Rough figures, taken from calculations and perturbed at random

Q: What does approximate DFT-HSE06 give for the V_O–V_O pair in baddeleyite-type hafnia?
A: The acceptor level (0/-1) above Ev is 4.84 eV.

Q: What does approximate DFT-HSE06 give for the Ta_Hf–H_i pair in ordered Hf0.5Zr0.5O2 (Pc) (ordered alloy phase) (remark: some electrons of Ta_Hf–H_i(-3) may be the host's own)?
A: The triple acceptor level (-2/-3) above Ev is 4.8 eV.

Q: What does approximate DFT-HSE06 give for the C_O–Hf_Si pair in α-quartz silica (P3_221) (remark: C_O–Hf_Si(+2) may not be converged; C_O–Hf_Si(+1) may not be converged; the host may rearrange around C_O–Hf_Si(+1); the host may rearrange around C_O–Hf_Si(+2))?
A: The double donor level (+2/+1) above Ev is 2.42 eV.

Q: What does approximate DFT-HSE06 give for the Mg_Al–H_i pair in theta-aluminum oxide?
A: The donor level (+1/0) above Ev is 0.15 eV.

Q: What does approximate DFT-HSE06 give for the As_N–O_N pair in alpha-gallium nitride?
A: The double donor level (+2/+1) above Ev is 0 eV.

Q: What does approximate DFT-HSE06 give for the C_Si–V_Si pair in zinc-blende silicon carbide (remark: C_Si–v_Si(+1) can rearrange into a lower defect; C_Si–v_Si can rearrange into a lower defect)?
A: The donor level (+1/0) above Ev is 0.23 eV.